Approximate values from a learned model for known or invented materials:

ML-r2SCAN+rVV10 with HSE06 band edges predicts that cubic FeS2(100) contacted by anti-ThCr2Si2-type Gd2BiO2(103) (remark: this method failed a lab check; 4f levels left out) has an electron barrier of 0.42 eV.

ML-r2SCAN+rVV10 predicts that a-HfO2–B2O3 (71 mol% HfO2, 29 mol% B2O3) (remark: a learned potential made the glass) has a Young's modulus of 107 GPa.

ML-r²SCAN predicts that Ir3Sc/ZrO2 (remark: a learned potential made the glass) has a unrelaxed work of separation of 3.50 J/m².

ML-r2SCAN+rVV10 gives the Pb(001)/ZnO(11−20) (wurtzite structure) interface (remark: this method failed a lab check) a work of separation of 0.66 J/m².

ML-r2SCAN+rVV10 gives the Mg(0001)/MgWO4(010) (wolframite structure) interface (remark: this method failed a lab check) a work of separation of 0.67 J/m².

ML-r²SCAN predicts that Zr2Se (Pnnm, #58) (remark: without LO-TO splitting) has a highest zone-center phonon of 249 cm-1.

ML-r²SCAN gives a (0001)-oriented surface of Ba2Sm10Al2In3Te3 (P3m1, #156) a work function of 2.20 eV.

ML-r2SCAN+rVV10 with HSE06 band edges gives an orthorhombic SrCaGe(001)/orthorhombic GeSe(100) junction a valence offset (film less substrate) of 0.67 eV.